A fitted model's guesses for real and hypothetical materials (not first-principles results):

Li3La5Cu3FeSc4O24 (P1, #1) was studied in ML-HSE06, where its predicted band-gap energy equals 1.47 eV.